Rough figures, taken from calculations and perturbed at random

A missing O atom neighboring a Ge-on-Al substitution (VO–GeAl) in α-Al2O3 was studied in approximate hybrid DFT (HSE06) (remark: Ge_Al–v_O(-3) can rearrange into a lower defect; Ge_Al–v_O can rearrange into a lower defect; some electrons of Ge_Al(-3) may be the host's own), where its pair binding energy (Ge_Al′′′ + v_O× ⇌ (Ge_Al–v_O)′′′, energy cost of separating the pair) equals 3.49 eV.
Interstitial Cu neighboring an Al-on-Hf substitution (Cu_i–Al_Hf) in monoclinic HfO2 [#14] was studied in approximate hybrid DFT (HSE06), where its pair binding energy (neutral pair from neutral constituents, energy cost of separating the pair) equals 5.98 eV.
Antisite Si on the C sublattice neighboring a Ga-on-Si substitution (SiC–GaSi) in 4H-SiC was studied in approximate hybrid DFT (HSE06) (remark: Ga_Si–Si_C can rearrange into a lower defect), where its pair binding energy (neutral pair from neutral constituents, energy cost of separating the pair) equals 1.09 eV.